Surrogate-model predictions

ML-predicted r²SCAN+rVV10 run on Fd-3m ZrMo2(100) on Pm-3n V3Sn(100) finished: work of separation = 4.65 J/m²
ML-predicted r²SCAN+rVV10 run on monoclinic Ir4Si5(10-1)/tetragonal TiAl(101) stack finished: work of separation = 3.65 J/m²
ML-predicted r²SCAN+rVV10 run on Pm-3m CoAl(100) on F-43m InP(110) (remark: this method failed a lab check: work of separation) finished: work of separation = 3.78 J/m²
ML-predicted r²SCAN+rVV10 run on Ag(001) on SrO(110) (rock salt structure) (remark: this method failed a lab check: a work of adhesion's change between two substrates) finished: work of separation = 0.99 J/m²
ML-predicted r²SCAN+rVV10 run on hexagonal PdTe(10-10)/tetragonal Cr5B3(101) stack finished: work of separation = 2.7 J/m²
ML-predicted r²SCAN+rVV10 run on cubic ScSe(100)/tetragonal Hf3Te2(001) stack finished: work of separation = 0.61 J/m²
ML-predicted r²SCAN+rVV10 run on Pd(111) on Si3N4(0001) (β-silicon nitride structure) (remark: this method failed its lab check) finished: work of separation = 2.28 J/m²
ML-predicted r²SCAN+rVV10 run on Pnma TiB(001) on Fm-3m NaBr(100) (remark: this method failed a lab check: work of separation) finished: work of separation = 0.82 J/m²
ML-predicted r²SCAN+rVV10 run on α-Pt2Si(101)/cubic BaNbO3(110) stack finished: work of separation = 1.5 J/m²
ML-predicted r²SCAN+rVV10 run on hexagonal Hf(0001)/orthorhombic Ag5SbS4(110) stack (remark: this method failed a lab check: work of separation) finished: work of separation = 3.13 J/m²
ML-predicted r²SCAN+rVV10 run on palmierite-type Sr3V2O8(0001)/wurtzite-derived Zn2PN3(100) stack finished: work of separation = 1.01 J/m²
ML-predicted r²SCAN+rVV10 run on cubic ScSe(100)/tetragonal Bi2OS2(001) stack (remark: this method failed a lab check: work of separation) finished: work of separation = 1.11 J/m²